ML estimates for materials that may not exist (not calculations):

The (113) surface plane of tetragonal GaZnAg2 (P4/mmm, no. 123) was studied in an ML model of the study of adsorption in HSE06+D4 (starting from r2SCAN's structures), where its E_ads of CO (HSE06+D4) equals -0.31 eV.
The (001) surface plane of monoclinic SnBr5 (P2/m, no. 10) was studied in ML-RPBE, where its E_ads of OH (RPBE) equals 1.88 eV.
The (10-2) surface plane of monoclinic InNaK2Cl4 (P2/m, no. 10) was studied in ML-RPBE, where its RPBE adsorption energy of H equals 1.47 eV.
Within ML-RPBE, the (0001) surface plane of trigonal Ni5BiAs2 (P3m1, no. 156) is found to have a RPBE adsorption energy of H of 0.02 eV.